formula  space group  case  method  remark  result
Sc₃Si  P4₂/n  -  ML-DFT (r2SCAN)  without LO-TO splitting  top optical phonon 320 cm⁻¹
F₂SeTa₂  P-3m1  -  ML-DFT (r2SCAN)  -  estimated band gap 0.00 eV
amorphous Hf75Sr25 oxynitride with 50% N  -  -  ML-r²SCAN+rVV10  a learned potential made the glass  Young's modulus 117 GPa
Ga-doped Cu at 450 K  -  -  ML-DFT (r2SCAN)  -  free energy of segregation to grain boundaries -0.23 eV
Ba₂Mn₅O₄₀Se₁₀Sr₃  I-4m2  -  ML-r²SCAN+U and HSE06  -  static permittivity 8.6
BaTiO₃/NaTa₀.₅Sb₀.₅O₃ heterojunction on a (001) Ba₀.₅Sr₀.₅ZrO₃ substrate  -  -  an ML model of a dielectric-dependent hybrid+SOC  this method failed a lab check  hole barrier from the first layer into the second 0.64 eV
AmBa₂O₆Ti(100) slab  P4/mmm  -  ML-DFT (r2SCAN)  -  ionization potential 3.54 eV
Sb  R-3m  dilute Al dopant  ML-r²SCAN+rVV10  -  heat of solution from its element 0.34 eV